Estimated by a model fitted to DFT

Formula  Method  W_sep [J/m²]
Fm-3m VN(100) on P63/mmc Cr2AlC(0001)  estimated r²SCAN+rVV10  3.3
TiSe2 (0001) with a Ni3Sn4 (20-1) overlayer  estimated r²SCAN+rVV10  0.8
hexagonal NbN (10-10) with an IrO2 (100) overlayer  estimated r²SCAN+rVV10  1.5
Nb (110) with a β-W (110) overlayer  estimated r²SCAN+rVV10  5
CaMg2N2 (0001) with a hexagonal BN (0001) overlayer  estimated r²SCAN+rVV10  0.4
Fddd TiGe2(111) on I4/mcm Cr5B3(112)  estimated r²SCAN+rVV10  4.1
Ru5Si3 (110) with a Pd (100) overlayer  estimated r²SCAN+rVV10  4.3
Nb3Si (110) with a TbZn (100) overlayer  estimated r²SCAN+rVV10  3.5